Neural-network predictions for possibly hypothetical materials (not first-principles results):

formula	functional	remark	work of interfacial separation per unit area [J/m^2]
Pd(111) on Ta2C(0001) (anti-CdI2 structure)	ML-r2SCAN+rVV10	this method failed a lab check	5.62
Cr(110) on Mo2B(101) (CuAl2 structure)	ML-r2SCAN+rVV10	this method failed a lab check	4.58
sodium(110) bonded to tantalum pentoxide (110) (B-type pentoxide type)	ML-r2SCAN+rVV10	this method failed a lab check	1.17
silver(111) bonded to tantalum hemicarbide (01−12) (anti-CdI2 type)	ML-r2SCAN+rVV10	this method failed a lab check	2.64
bismuth(0001) bonded to molybdenum diboride (10−14) (rhombohedral molybdenum diboride type)	ML-r2SCAN+rVV10	this method failed a lab check	1.16
platinum(001) bonded to tantalum disilicide (0001) (C40 type)	ML-r2SCAN+rVV10	this method failed a lab check	5.43
Al(001) on BaO(001) (rock salt structure)	ML-r2SCAN+rVV10	this method failed a lab check	1.03
rhodium(111) bonded to B-terminated magnesium diboride (0001) (aluminium diboride type)	ML-r2SCAN+rVV10	this method failed a lab check	5.37
Ni(111) on N-ended Ta2N(0001) (ε-Fe2N structure)	ML-r2SCAN+rVV10	this method failed a lab check	2.76
Ti(0001) on NbB(111) (CrB structure)	ML-r2SCAN+rVV10	this method failed a lab check	4.85
Cu3Au(111) bonded to B-terminated magnesium diboride (10−14) (aluminium diboride type)	ML-r2SCAN+rVV10	this method failed a lab check	2.36
hafnium(0001) bonded to B-terminated hafnium diboride (0001) (aluminium diboride type)	ML-r2SCAN+rVV10	this method failed a lab check	6.40